Machine-learning estimates, not calculations

Within ML-predicted HSE06, a complex of one Sn atom in place of a host Al atom and the Ta_Al substitutional defect at nearest-neighbour separation in rhombohedral perovskite LaAlO3 is found to have a reaction energy gain for Sn_Al(+1) + Ta_Al(0) → Sn_Al–Ta_Al(+1) of 0.24 eV.
Be at a site normally held by Si and one Cr atom in an interstitial position on neighbouring sites in diamond cubic Si was studied in surrogate HSE06, where its association energy for Be_Si(-2) + Cr_i(+1) → Be_Si–Cr_i(-1) equals 1.13 eV.
Within ML-predicted HSE06, Y at a Si site paired with interstitial F in α-quartz SiO2 is found to have a binding energy (positive if they attract) (Fermi level at the conduction band's bottom) of -0.19 eV.
The Li_Hf-F_i complex in monoclinic HfO2 was studied in estimated HSE06, where its association energy for Li_Hf(-3) + F_i(-1) → Li_Hf–F_i(-4) equals -0.07 eV.
The first-neighbour pair formed by one Lu atom in place of a host Al atom and the Mg_Al substitutional defect in α-Al2O3 was studied in estimated HSE06, where its association energy for Lu_Al(+1) + Mg_Al(0) → Lu_Al–Mg_Al(+1) equals 0.39 eV.
Within ML-estimated HSE06, a single Ca atom replacing Ga directly beside Li substituting for Ga in zinc-blende GaSb (F-43m) is found to have a binding energy associated with Ca_Ga(-1) + Li_Ga(-2) + h⁺ → Ca_Ga–Li_Ga(-2) of -0.1 eV.
Cd on Ga's site next to S on O's site in β-Ga2O3 (C2/m) was studied in ML-estimated HSE06, where its binding energy associated with Cd_Ga(+1) + S_O(+4) → Cd_Ga–S_O(+5) equals 3.18 eV.
Ti at an In site beside In at an O site in cubic In2O3 was studied in ML-HSE06, where its binding energy associated with In_O(+3) + Ti_In(+1) → In_O–Ti_In(+4) equals -0.37 eV.
The P_As-Li_i complex in zinc-blende GaAs (F-43m) was studied in ML-HSE06, where its binding energy (positive if they attract) (P_As(0) + Li_i(+1) → P_As–Li_i(+1)) equals -0.07 eV.
A Mn atom occupying an Al site next to substitutional Zr on the Al sublattice in wurtzite AlN was studied in surrogate HSE06, where its defect-pair binding energy for Mn_Al(+1) + Zr_Al(+1) → Mn_Al–Zr_Al(+2) equals -0.34 eV.
The first-neighbour pair formed by Sc substituting for Ga and interstitial Cr in wurtzite GaN (P63mc) was studied in surrogate HSE06, where its complex binding energy, Sc_Ga(0) + Cr_i(+3) → Sc_Ga–Cr_i(+3) equals 0.27 eV.
Cl on S's site next to Y on Mo's site in bulk 2H-MoS2 was studied in ML-estimated HSE06, where its stabilization energy of the pair in Cl_S(+1) + Y_Mo(-2) → Cl_S–Y_Mo(-1) equals 1.42 eV.
The nearest-neighbour pair of F occupying one O site and a single Mo atom replacing Sn in rutile SnO2 was studied in estimated HSE06, where its binding energy (positive if they attract) (F_O(+1) + Mo_Sn(+2) → F_O–Mo_Sn(+3)) equals -0.81 eV.
Within ML-HSE06, substitutional C on the O sublattice paired with a F atom occupying an O site in wurtzite ZnO is found to have a Fermi-level-dependent binding energy at the conduction band's bottom of 0.63 eV.
Within ML-estimated HSE06, a single Zr atom replacing La paired with Ta substituting for La at nearest-neighbour distance in hexagonal La2O3 is found to have a binding energy (positive if they attract) (between neutral defects) of 0.4 eV.
Within ML-estimated HSE06, a complex of a C_Si substitution and interstitial K in 4H-SiC (P63mc) is found to have a binding energy when E_F lies at the conduction band's bottom of 0.81 eV.
Within surrogate HSE06, the nearest-neighbour configuration of Mo at a site normally held by Ge and P substituting for Ge in diamond-cubic Ge (Fd-3m) is found to have a neutral complex dissociation energy of 0.44 eV.
Within ML-predicted HSE06, a complex of C at an Y site and a Ge_Y substitution in cubic Y2O3 is found to have an association energy for C_Y(+1) + Ge_Y(-1) → C_Y–Ge_Y(0) of 1.62 eV.
A complex of substitutional Zn on the Hf site and a single F interstitial at nearest-neighbour separation in HfZrO4 (Pc) (an ordered alloy) was studied in estimated HSE06, where its binding energy (attraction positive) for Zn_Hf(0) + F_i(+1) → Zn_Hf–F_i(+1) equals 1.21 eV.
Nitrogen in place of one tellurium atom next to an Y_Zn substitution in zinc-blende ZnTe was studied in estimated HSE06, where its pair binding energy (N_Te(-1) + Y_Zn(+1) → N_Te–Y_Zn(0)) equals 0.85 eV.
As on F's site next to Mo on Ca's site in CaF2 (Fm-3m) was studied in ML-predicted HSE06, where its energy gain upon As_F(-2) + Mo_Ca(+1) → As_F–Mo_Ca(-1) equals 2.87 eV.
A nearest-neighbor pair of O substituting for N and Ge at a B site in h-BN (P63/mmc) was studied in ML-HSE06, where its binding energy when E_F lies at mid-gap equals 1.69 eV.
The nearest-neighbour configuration of Sn on the Zr sublattice and the O vacancy in baddeleyite (ZrO2) was studied in estimated HSE06, where its binding energy at E_F = the conduction band's bottom equals 0.91 eV.
A complex of Ta at a site normally held by Si and a single Y atom replacing Si at nearest-neighbour separation in β-Si3N4 was studied in surrogate HSE06, where its binding energy associated with Ta_Si(+1) + Y_Si(-1) → Ta_Si–Y_Si(0) equals 0.76 eV.
Within estimated HSE06, the Mg_Hf-Mg_Hf complex in hafnon (HfSiO4) is found to have a charge-neutral pair binding energy of 1.12 eV.
Within ML-estimated HSE06, P on Be's site next to Zn on Be's site in wurtzite BeO is found to have a binding energy (positive if they attract) (between neutral defects) of 0.43 eV.